Surrogate-model predictions

We ran ML-r2SCAN+rVV10 on the interface between Rh (001) and Ti-terminated Mn5Si3-structured Ti5Si3 (0001) (remark: this method has passed no lab check, and failed one on pairs that react) and found that its interfacial work of separation is 5.59 J/m².

We ran ML-r2SCAN+rVV10 on Fm-3m Th (100) on Pm-3m Ca3BiN (110) (remark: this method failed a lab check: work of separation) and found that its interfacial work of separation is 0.81 J/m².

When Pbca ZnSb (010) on P4/nmm PrOI (001) is calculated with ML-r2SCAN+rVV10, the interfacial work of separation is 0.18 J/m².

When Pm-3m BaSnO3 (110) on Fm-3m Rb2PbCl6 (110) is calculated with ML-r2SCAN+rVV10, the interfacial work of separation is 0.77 J/m².

When Pm-3m HfIr3(100) on F-43m AlP(100) is calculated with ML-r2SCAN+rVV10 (remark: this method failed a lab check: work of separation), the interfacial work of separation is 4.63 J/m².

When Pm-3m TiRe(100) on C2/m CuAl(11-2) is calculated with ML-r2SCAN+rVV10, the interfacial work of separation is 4.28 J/m².

We ran ML-r2SCAN+rVV10 on Im-3m Fe (100) on P6/mmm CoSn (10-10) and found that its interfacial work of separation is 3 J/m².

When P63/mmc PtSn (10-10) on R-3m B (11-20) is calculated with ML-r2SCAN+rVV10 (remark: this method failed a lab check: work of separation), the interfacial work of separation is 2.12 J/m².

When P63/mmc MgMoN2 (0001) on P63/mmc BN (0001) is calculated with ML-r2SCAN+rVV10, the interfacial work of separation is 0.6 J/m².

When P-421c Pd4S (110) on Fm-3m SrO (100) is calculated with ML-r2SCAN+rVV10 (remark: this method failed a lab check: work of separation), the interfacial work of separation is 1.48 J/m².

We ran ML-r2SCAN+rVV10 on Fd-3m LaNi2 (111) on P6322 BaAl2O4 (0001) (remark: this method failed a lab check: work of separation) and found that its interfacial work of separation is 2.47 J/m².

When P21/m HfS3 (001) on P42/nmc HfO2 (001) is calculated with ML-r2SCAN+rVV10, the interfacial work of separation is 0.36 J/m².

We ran ML-r2SCAN+rVV10 on Pm-3m HoTl(111) on P6/mmm ScB2(10-11) and found that its interfacial work of separation is 2.31 J/m².

We ran ML-r2SCAN+rVV10 on Imma BaAg2 (112) on Pm-3m TmAu (110) and found that its interfacial work of separation is 1.61 J/m².

We ran ML-r2SCAN+rVV10 on Fm-3m Co2FeAl (110) on Fm-3m InTe (111) and found that its interfacial work of separation is 1.83 J/m².

When F-43m BN (111)A on P63/mmc Na3As (0001) is calculated with ML-r2SCAN+rVV10, the interfacial work of separation is 1.24 J/m².

When P6/mmm YbSi2 (11-21) on Fm-3m Al (100) is calculated with ML-r2SCAN+rVV10, the interfacial work of separation is 1.82 J/m².

When Pnnm NiSb2 (101) on P4/nmm PrOBr (001) is calculated with ML-r2SCAN+rVV10 (remark: this method failed a lab check: work of separation), the interfacial work of separation is 0.24 J/m².

When Cmcm TaB (010) on Fm-3m LaBi (100) is calculated with ML-r2SCAN+rVV10, the interfacial work of separation is 2.39 J/m².

When Pm-3m MgAu(100) on Pnma Pt2Ge3(100) is calculated with ML-r2SCAN+rVV10, the interfacial work of separation is 2.58 J/m².

We ran ML-r2SCAN+rVV10 on Pm-3m PaIr3(100) on Fm-3m PrH2(111) and found that its interfacial work of separation is 3.46 J/m².

When Cmcm CaAg (010) on Immm CsS (101) is calculated with ML-r2SCAN+rVV10 (remark: this method failed a lab check: work of separation), the interfacial work of separation is 1.17 J/m².

We ran ML-r2SCAN+rVV10 on the interface between Mg (0001) and MoN-terminated δ-MoN-structured MoN (11−20) (remark: this method has passed no lab check, and failed one on pairs that react) and found that its interfacial work of separation is 2.35 J/m².

We ran ML-r2SCAN+rVV10 on P63/mmc PdTe (10-10) on Pnma ZrPtGe (100) and found that its interfacial work of separation is 3.01 J/m².

We ran ML-r2SCAN+rVV10 on Pnnm CuSe2 (101) on R-3m NaLuS2 (10-14) (remark: this method failed a lab check: work of separation) and found that its interfacial work of separation is 0.42 J/m².

When I4/mmm HfH2(101) on P6/mmm MgB2(10-10) is calculated with ML-r2SCAN+rVV10, the interfacial work of separation is 3.57 J/m².

We ran ML-r2SCAN+rVV10 on P6/mmm TaB2 (10-12) on Pa-3 PtAs2 (110) (remark: this method failed a lab check: work of separation) and found that its interfacial work of separation is 2.71 J/m².

When R-3 ZnGeO3 (0001) on F-43m InAs (111)A is calculated with ML-r2SCAN+rVV10, the interfacial work of separation is 0.78 J/m².

We ran ML-r2SCAN+rVV10 on the interface between RuAl (110) and CrB-structured YSi (010) (remark: this method has passed no lab check, and failed one on pairs that react) and found that its interfacial work of separation is 2.84 J/m².

We ran ML-r2SCAN+rVV10 on P6222 NbSi2 (10-10) on Fm-3m Ag (111) and found that its interfacial work of separation is 2.14 J/m².

We ran ML-r2SCAN+rVV10 on R-3m TlBiS2 (0001) on Fm-3m Li2O (111) and found that its interfacial work of separation is 0.2 J/m².

We ran ML-r2SCAN+rVV10 on P63/mmc Hf(10-11) on F-43m GaP(110) (remark: this method failed a lab check: work of separation) and found that its interfacial work of separation is 2.88 J/m².